Task: estimate the ML-r²SCAN result for Ni4Al5 [I4/mmm, no. 139].
Answer: shear modulus 78 GPa

Task: estimate the ML-HSE result for SiP2H2C [R-3, no. 148].
Answer: electronic contribution to the dielectric constant 4.9

Q: What does ML-r2SCAN+rVV10 give for amorphous TiO2–WO3–Ga2O3 (66.7 mol% TiO2, 27.5 mol% WO3, 5.8 mol% Ga2O3) (remark: a learned potential made the glass)?
A: The density is 4.8 g cm⁻³.

Q: What does ML-r2SCAN+rVV10 give for a (210) slab of TiP2 [Pnma, no. 62]?
A: The E_vac − EF is 4.5 eV.

Task: estimate the ML-r²SCAN result for a neutral As vacancy in Au2AsP2 [C2/m] (As-rich).
Answer: E_f 1.9 eV

Task: estimate the ML-r2SCAN0 result for RbAc3F10 [P21/c, no. 14] (remark: without LO-TO splitting).
Answer: top zone-centre optical mode 450 1/cm

Task: estimate the ML-r2SCAN with HSE06 band edges result for N on O's site in BaNdGaO4 [P212121] (in the growth that favours it most) (remark: further charges may be stable).
Answer: formation energy ΔEf with the Fermi level at the center of the bandgap 1.8 eV

Q: What does ML-r²SCAN give for a (100) slab of KMgAlSb2 [Fdd2, no. 43]?
A: The VBM depth below vacuum is 3.8 eV.

Q: What does ML-r²SCAN give for Ni3Y7O13Br [P2/m, no. 10] (remark: without LO-TO splitting)?
A: The top zone-centre optical mode is 679 1/cm.

Task: estimate the ML-r²SCAN result for a (110) slab of Sr3Zn2In [P4/mmm, no. 123].
Answer: surface energy 0.6 J/m^2

Q: What does ML-r2SCAN with HSE06 band edges give for LaRu2 on an InGaP2(001) substrate (remark: this method failed a lab check)?
A: The Schottky barrier to the conduction band is 0.6 eV.

Task: estimate the ML-r2SCAN+rVV10 result for amorphous Hf0.87Si0.13O0.3N1.13 (remark: a learned potential made the glass).
Answer: energy of formation ΔEf -2.1 eV atom⁻¹

Q: What does ML-r2SCAN+rVV10 give for RbCdAuSe2 [Cmme, no. 67] (remark: without LO-TO splitting)?
A: The top zone-centre optical mode is 233 1/cm.

Task: estimate the ML-r2SCAN on a learned potential's paths result for Mg migration by the vacancy mechanism in MgNb2O6 [Pbcn] (charge: 2, path: the easiest).
Answer: activation energy for migration 1.7 eV

Task: estimate the ML-r2SCAN+rVV10 result for K2Sc2Be3Cd9Te14Se2 [P1, no. 1].
Answer: mh 0.9 m_e

Task: estimate the ML-r²SCAN result for a (001) slab of In2B [C2, no. 5].
Answer: surface energy 0.4 J/m^2

Q: What does ML-r²SCAN give for Sr10(PO4)6Se [P-3]?
A: The electronic contribution to the dielectric constant is 2.9.

Q: What does ML-r2SCAN with HSE06 band edges give for Zr on Sc's site in ScIrSe3 [Pnma] (in the growth that favours it most) (remark: further charges may be stable)?
A: The formation energy ΔEf with the Fermi level at the center of the bandgap is 0.6 eV.

Task: estimate the ML-r²SCAN result for the neutral point defect V_La in La3Ir3Ga2 [Cmcm, no. 63] (La-rich).
Answer: E_f 3.1 eV

Task: estimate the ML-r2SCAN+U result for Ni2AlSbO6 [R3].
Answer: average electron effective mass 0.4 m_e

Task: estimate the ML-r2SCAN with HSE06 band edges result for dimolybdenum nitride on an aluminum nitride (10-10) substrate (remark: this method failed a lab check).
Answer: Schottky barrier to the conduction band 3.0 eV

Q: What does ML-r²SCAN give for PrPdAl [P-62m]?
A: The enthalpy of formation is -0.8 eV atom⁻¹.

Q: What does ML-HSE give for Ti2Cr6Rh6SeS [P4/mmm]?
A: The estimated electronic band gap is 0.0 eV.

Task: estimate the ML-r2SCAN+rVV10 result for Y8Si5Sb4Te6S3 [P-3c1, no. 165].
Answer: incompressibility 47 GPa

Task: estimate the ML-HSE result for FrGeCl3 [P31, no. 144].
Answer: electronic contribution to the dielectric constant 3.3

Task: estimate the ML-r2SCAN+rVV10 with HSE06 band edges result for the trigonal hafnium ditelluride (0001)/thortveitite-type lutetium pyrosilicate (010) contact, coincidence cell 2 (remark: this method failed a lab check).
Answer: Schottky barrier to the conduction band 4.9 eV

Task: estimate the ML-r²SCAN result for the (110) surface of Ge3Al3N5 [P42/m].
Answer: VBM depth below vacuum 5.0 eV

Task: estimate the ML-r²SCAN result for Na3Ta4Ge4Rh3O24 [Imma, no. 74].
Answer: average electron effective mass 1.1 m_e

Task: estimate the ML-r2SCAN+U result for AgVO2(NO3) [P21/m, no. 11].
Answer: incompressibility 51 GPa

Task: estimate the ML-r2SCAN with HSE06 band edges result for Hf3Rh5 on an indium arsenide (110) substrate (remark: this method failed a lab check).
Answer: Schottky barrier to the conduction band -0.4 eV

Q: What does ML-HSE give for Th on Li's site in CsLiMgS2 [I-4m2] (remark: further charges may be stable)?
A: The transition level ε(0/−) measured from the VBM is 4.2 eV.

Task: estimate the ML-r²SCAN result for GeMnSe6 [F-43m, no. 216].
Answer: incompressibility 31 GPa